According to ML-r2SCAN, the (11-20) surface plane of Rh₂Cu₁₇ (space group R-3m, no. 166) has an adsorption energy of H by r2SCAN of -0.51 eV.

At the ML model of the study of adsorption in HSE06 (starting from r2SCAN's structures) level, the (100) surface plane of BaPd₃P₂ (space group C2/m, no. 12) shows an adsorption energy of S by HSE06 of -1.42 eV.